Surrogate-model predictions for known or invented materials (not simulated directly).

[ML-r2SCAN with hybrid band edges] a-Sc0.9Hf0.1O0.94N0.4/4H-SiC stack (remark: a learned potential made the glass; this method failed a lab check): conduction band offset (barrier for electrons) = 0.0 eV
[ML-r2SCAN with hybrid band edges] amorphous Zr0.7Hf0.3O2 on 4H-SiC (remark: a learned potential made the glass; this method failed a lab check): conduction band offset (barrier for electrons) = 0.4 eV
[ML-r2SCAN with hybrid band edges] a-Y0.8Al0.2O1.5/Si3Ge stack (remark: a learned potential made the glass; this method failed a lab check): conduction band offset (barrier for electrons) = 2.0 eV
[ML-r2SCAN with hybrid band edges] a-Ca2La2O5/MoS2 monolayer stack (remark: a learned potential made the glass; this method failed a lab check): conduction band offset (barrier for electrons) = 3.5 eV
[ML-r2SCAN with hybrid band edges] a-Al0.6Sr0.4O1.3/WSe2 monolayer stack (remark: a learned potential made the glass; this method failed a lab check): conduction band offset (barrier for electrons) = 2.6 eV
[ML-r2SCAN with hybrid band edges] a-Ge0.6Ta0.4O2.2/InGaAs2 stack (remark: a learned potential made the glass; this method failed a lab check): conduction band offset (barrier for electrons) = 2.2 eV
[ML-r2SCAN with hybrid band edges] a-Al0.7Zr0.3ON0.43/Ge7Sn stack (remark: a learned potential made the glass; this method failed a lab check): conduction band offset (barrier for electrons) = 2.5 eV
[ML-r2SCAN with hybrid band edges] a-Sr0.6Si0.4O1.4/GaN stack (remark: a learned potential made the glass; this method failed a lab check): conduction band offset (barrier for electrons) = 2.3 eV
[ML-r2SCAN with hybrid band edges] a-Sm0.5Si0.5O0.39N0.91/4H-SiC stack (remark: a learned potential made the glass; this method failed a lab check; 4f levels left out): conduction band offset (barrier for electrons) = 0.5 eV
[ML-r2SCAN with hybrid band edges] a-Al0.6Sb0.4O1.38P0.35/WS2 monolayer stack (remark: a learned potential made the glass; this method failed a lab check): conduction band offset (barrier for electrons) = 1.2 eV
[ML-r2SCAN with hybrid band edges] a-Zr0.9Nd0.1O1.95/4H-SiC stack (remark: a learned potential made the glass; this method failed a lab check; 4f levels left out): conduction band offset (barrier for electrons) = 0.3 eV
[ML-r2SCAN with hybrid band edges] a-SiO0.8N0.8/Si stack (remark: a learned potential made the glass; this method failed a lab check): conduction band offset (barrier for electrons) = 2.3 eV